The (110) surface of MgFeGa (space group Pnma) was studied in ML-RPBE, where its E_ads(H) from RPBE equals -0.41 eV.

Within ML-BEEF-vdW, on RPBE's structures, Tb2Ni6Sn3P4Pd2(101) (space group P-1) is found to have an E_ads(H) from BEEF-vdW of -0.19 eV.

SrBi(111) (space group Fm-3m) was studied in ML-r2SCAN, where its adsorption energy of H2O calculated with the r²SCAN functional equals -0.73 eV.

Within an ML model of the study of adsorption in HSE06+D4 (starting from r2SCAN+rVV10's structures), BiTaO4(010) (space group C2/c) is found to have an oxygen adsorption energy E_ads at the HSE06-D4 level of 3.39 eV.